{"formula": "In₃Pd₂La₂", "sg": "#12", "xc": "ML-DFT (r2SCAN)", "light transmittance τv of a 10 nm layer [%]": 27.6}
{"formula": "Al₃GaIrY", "sg": "#51", "xc": "ML-DFT (r2SCAN)", "light transmittance τv of a 10 nm layer [%]": 15.1}
{"formula": "AgRu₄Sb", "sg": "#15", "xc": "ML-DFT (r2SCAN)", "light transmittance τv of a 10 nm layer [%]": 12.2}
{"formula": "Rh₇Ta₁₁HfLa₂", "sg": "#123", "xc": "ML-DFT (r2SCAN)", "light transmittance τv of a 10 nm layer [%]": 19.5}
{"formula": "Al₃Pt₂CoHf₃", "sg": "#189", "xc": "ML-DFT (r2SCAN)", "light transmittance τv of a 10 nm layer [%]": 19.0}
{"formula": "Ni₄La₂NAs₃", "sg": "#115", "xc": "ML-DFT (r2SCAN)", "light transmittance τv of a 10 nm layer [%]": 34.0}
{"formula": "Sn₄PdIr₃La₂", "sg": "#115", "xc": "ML-DFT (r2SCAN)", "light transmittance τv of a 10 nm layer [%]": 36.7}
{"formula": "Ni₄Pd₄Ba₃", "sg": "#217", "xc": "ML-DFT (r2SCAN)", "light transmittance τv of a 10 nm layer [%]": 26.7}
{"formula": "Au₁₂Zn₂AlSr₂", "sg": "#115", "xc": "ML-DFT (r2SCAN)", "light transmittance τv of a 10 nm layer [%]": 35.7}
{"formula": "Al₃Ir₂La", "sg": "#63", "xc": "ML-DFT (r2SCAN)", "light transmittance τv of a 10 nm layer [%]": 35.1}
{"formula": "AuZn₅Mg₆", "sg": "#65", "xc": "ML-DFT (r2SCAN)", "light transmittance τv of a 10 nm layer [%]": 24.2}
{"formula": "Cu₆Ti₂Mg", "sg": "#215", "xc": "ML-DFT (r2SCAN)", "light transmittance τv of a 10 nm layer [%]": 27.4}
{"formula": "Cr₂TaLa₃BC₄", "sg": "#156", "xc": "ML-DFT (r2SCAN)", "light transmittance τv of a 10 nm layer [%]": 29.0}
{"formula": "IrNiMgGe", "sg": "#216", "xc": "ML-DFT (r2SCAN)", "light transmittance τv of a 10 nm layer [%]": 34.7}
{"formula": "W₆In₄N₉", "sg": "#189", "xc": "ML-r2SCAN+rVV10", "light transmittance τv of a 10 nm layer [%]": 32.0}
{"formula": "Y3Mg36Ga16Cu3", "sg": "Fmm2", "xc": "ML-DFT (r2SCAN)", "light transmittance τv of a 10 nm layer [%]": 16.0}
{"formula": "Sn₄Pt₄Ca₃", "sg": "#25", "xc": "ML-DFT (r2SCAN)", "light transmittance τv of a 10 nm layer [%]": 35.9}
{"formula": "AmOF", "sg": "#129", "xc": "ML-DFT (r2SCAN)", "light transmittance τv of a 10 nm layer [%]": 92}
{"formula": "Zr₄C₂Ge₅", "sg": "#12", "xc": "ML-DFT (r2SCAN)", "light transmittance τv of a 10 nm layer [%]": 20.7}
{"formula": "Sn₃Ni₄Al₂Y₁₂", "sg": "#6", "xc": "ML-DFT (r2SCAN)", "light transmittance τv of a 10 nm layer [%]": 30.7}
{"formula": "Rh3Bi", "sg": "Pmmn", "xc": "ML-DFT (r2SCAN)", "light transmittance τv of a 10 nm layer [%]": 15.6}
{"formula": "La4TeSeN2", "sg": "P2/m", "xc": "ML-DFT (r2SCAN)", "light transmittance τv of a 10 nm layer [%]": 75.0}
{"formula": "Sn₂Ru₂BaB", "sg": "#123", "xc": "ML-DFT (r2SCAN)", "light transmittance τv of a 10 nm layer [%]": 32.4}
{"formula": "Au₅RhNb₆", "sg": "#71", "xc": "ML-DFT (r2SCAN)", "light transmittance τv of a 10 nm layer [%]": 22.6}